Surrogate-model predictions

estimated r2SCAN+rVV10 predicts that the CoPt(100) [P4/mmm]/FeNi(001) [P4/mmm] interface has a separation work of 5.32 J m⁻². estimated r2SCAN+rVV10 gives P42/mnm CrO2(100) on Fm-3m SrCl2(111) (remark: this method failed a lab check: work of separation) a separation work of 0.66 J m⁻². estimated r2SCAN+rVV10 predicts that the hafnium carbide (100) [Fm-3m]/Ca$_3$SnO(110) [Pm-3m] interface (remark: this method failed a lab check: work of separation) has a separation work of 0.92 J m⁻². estimated r2SCAN+rVV10 gives Fm-3m Li2Se(111) on R-3m RbLaO2(0001) a separation work of 0.25 J m⁻². estimated r2SCAN+rVV10 predicts that the vanadium aluminum carbide (0001) [P6$_3$/mmc]/ThRh$_3$(111) [Pm-3m] interface has a separation work of 5.04 J m⁻². estimated r2SCAN+rVV10 gives the rhenium(0001) [P6$_3$/mmc]/tungsten disilicide (001) [I4/mmm] interface a separation work of 4.47 J m⁻². estimated r2SCAN+rVV10 gives R-3m CuRhO2(10-14) on I4/mmm Bi2O2Se(112) a separation work of 1.04 J m⁻². estimated r2SCAN+rVV10 predicts that the Ti$_4$O$_5$(101) [I4/m]/tantalum monoboride (010) [Cmcm] interface has a separation work of 4.45 J m⁻².